Machine-learning estimates, not calculations

cubic Fe₄N(110)/trigonal Co₂AlSi₂(112̄0) | surrogate r2SCAN+rVV10 | W_sep: 3.45 J/m^2
cubic Ag(110)/cubic CaS(100) | surrogate r2SCAN+rVV10 (remark: this method failed a lab check: work of separation) | W_sep: 0.95 J/m^2
cubic Rb₂Se(110)/hexagonal GaN(112̄0) | surrogate r2SCAN+rVV10 | W_sep: 0.7 J/m^2
CuZn(110)/BaO(001) | surrogate r2SCAN+rVV10 (remark: this method failed a lab check: a work of adhesion's change between two substrates) | W_sep: 0.86 J/m^2
P21/m TaS3(10-2) on Pmmn TaNi3(100) | surrogate r2SCAN+rVV10 | W_sep: 2.08 J/m^2
Fm-3m Mg2Si(110) on Fm-3m NaCl(110) | surrogate r2SCAN+rVV10 | W_sep: 0.42 J/m^2
cubic Nb₃Sn(110)/cubic Ir(110) | surrogate r2SCAN+rVV10 | W_sep: 6.39 J/m^2
cubic CoSi₂(110)/cubic Y₂O₃(110) | surrogate r2SCAN+rVV10 (remark: this method failed a lab check: work of separation) | W_sep: 1.58 J/m^2